ML estimates (not calculations).

| formula | space group | theory | result |
|---|---|---|---|
| AgAuNd<sub>3</sub>Pd<sub>3</sub>Pt<sub>9</sub> | P4/nmm | ML-r2SCAN meta-GGA | plasma energy ħω_p 3.58 eV |
| FeAgZn2 | P4/mmm | ML-r2SCAN meta-GGA | plasma energy ħω_p 5.16 eV |
| nickel gold boride (Ni<sub>3</sub>AuB) | P-4m2 | ML-r2SCAN meta-GGA | plasma energy ħω_p 4.03 eV |
| K<sub>5</sub>PSi<sub>2</sub> | I4/mcm | ML-r2SCAN meta-GGA | plasma energy ħω_p 0.88 eV |
| Sr18Mg6Cr6P3N2 | Fm-3m | ML-r2SCAN meta-GGA | plasma energy ħω_p 1.26 eV |
| Hf<sub>5</sub>MoRu<sub>4</sub> intermetallic | P4/mmm | ML-r2SCAN meta-GGA | plasma energy ħω_p 4.45 eV |
| YSc<sub>7</sub> intermetallic | Fm-3m | ML-r2SCAN meta-GGA | plasma energy ħω_p 2.43 eV |
| Au<sub>3</sub>CaRh<sub>3</sub>SnTa<sub>24</sub> | P4/mmm | ML-r2SCAN meta-GGA | plasma energy ħω_p 3.20 eV |
| scandium titanium tin oxide (Sc<sub>2</sub>Ti<sub>9</sub>Sn<sub>9</sub>O<sub>18</sub>) | P-3 | ML-r2SCAN meta-GGA | plasma energy ħω_p 4.25 eV |
| Ca2AlSi2 | Immm | ML-r2SCAN meta-GGA | plasma energy ħω_p 4.01 eV |
| La<sub>9</sub>Y<sub>18</sub>GaCo<sub>8</sub> intermetallic | R3m | ML-r2SCAN meta-GGA | plasma energy ħω_p 1.30 eV |
| HoThCo<sub>4</sub> intermetallic | F-43m | ML-r2SCAN meta-GGA | plasma energy ħω_p 2.82 eV |
| Al<sub>8</sub>B<sub>3</sub>Hf<sub>12</sub>Os<sub>8</sub>Pd<sub>4</sub>Si | Amm2 | ML-r2SCAN meta-GGA | plasma energy ħω_p 2.29 eV |
| Sc6H2Se | P21/c | ML-r2SCAN meta-GGA | plasma energy ħω_p 1.34 eV |
| Ti<sub>2</sub>Ga<sub>2</sub>Pt<sub>7</sub>Rh<sub>4</sub> intermetallic | Cmcm | ML-r2SCAN meta-GGA | plasma energy ħω_p 3.03 eV |
| Al<sub>3</sub>BiMgPa<sub>3</sub>Rh<sub>4</sub> | P1 | ML-r2SCAN, from the Fermi surface | mean plasma energy ħω_p 1.37 eV |
| RbBaPtAu<sub>2</sub> intermetallic | Cmcm | ML-r2SCAN meta-GGA | plasma energy ħω_p 2.94 eV |
| calcium platinum sulfide (CaPt<sub>3</sub>S<sub>4</sub>) | Pm-3n | ML-r2SCAN meta-GGA | plasma energy ħω_p 1.07 eV |
| Am<sub>4</sub>O<sub>5</sub>S<sub>5</sub>Sn<sub>2</sub> | P1 | ML-r2SCAN meta-GGA | plasma energy ħω_p 0.50 eV |
| tungsten vanadium boride (WV<sub>3</sub>B<sub>4</sub>) | Pmm2 | ML-r2SCAN meta-GGA | plasma energy ħω_p 4.55 eV |
| SnSbO4 | I41md | ML-r2SCAN meta-GGA | plasma energy ħω_p 2.77 eV |
| Mn<sub>2</sub>Pd<sub>3</sub>Pt<sub>4</sub> intermetallic | C2/m | ML-r2SCAN meta-GGA | plasma energy ħω_p 3.01 eV |
| LaRhSe | P63/mmc | ML-r2SCAN+rVV10 | plasma energy ħω_p 1.58 eV |
| Ba<sub>6</sub>Bi<sub>8</sub>Ca<sub>3</sub>Ga<sub>4</sub>In<sub>12</sub> | Immm | ML-r2SCAN+rVV10 | plasma energy ħω_p 2.74 eV |